These calculated values have been blurred a little, so none is exact

diamond cubic silicon in Fd-3m, pair made of Ga on a lattice site and the vacancy by approximate HSE → association energy for E_F at midgap (energy cost of separating the pair) 0.84 eV
wurtzite gallium nitride, pair made of Be substituting for Ga and Cd substituting for Ga by approximate HSE → association energy for neutral defects (energy cost of separating the pair) 0.52 eV
HfZrO₄ (HZO) in Pc, pair made of Si substituting for Hf and a native O interstitial, compositionally ordered alloy by approximate HSE → association energy for Si_Hf⁰ + Oᵢ²⁻ ⇌ (Si_Hf-Oᵢ)²⁻ (energy cost of separating the pair) 1.18 eV
alpha-Al2O3 in R-3c, Hf on Al's site next to N on O's site by approximate HSE (remark: Hf_Al–N_O(+4) may not be converged) → association energy for Hf_Al⁺ + N_O³⁺ ⇌ (Hf_Al-N_O)⁴⁺ (energy cost of separating the pair) -1.05 eV
baddeleyite (zirconia), pair made of Ca substituting for Zr and interstitial H by approximate HSE → association energy for Ca_Zr²⁻ + Hᵢ⁻ ⇌ (Ca_Zr-Hᵢ)³⁻ (energy cost of separating the pair) 0.01 eV
beta-gallium oxide in C2/m, pair made of N substituting for O and S substituting for O by approximate HSE → association energy for N_O⁺ + S_O⁰ ⇌ (N_O-S_O)⁺ (energy cost of separating the pair) 1.94 eV
wurtzite aluminum nitride, pair made of Zn substituting for Al and Zr substituting for Al by approximate HSE → association energy for neutral defects (energy cost of separating the pair) 4.03 eV
monoclinic HfO2 in P21/c, C on O's site next to Ta on Hf's site by approximate HSE (remark: the host may rearrange around C_O–Ta_Hf(+5); C_O–Ta_Hf(+5) may not be converged) → association energy for C_O⁴⁺ + Ta_Hf⁺ ⇌ (C_O-Ta_Hf)⁵⁺ (energy cost of separating the pair) -0.75 eV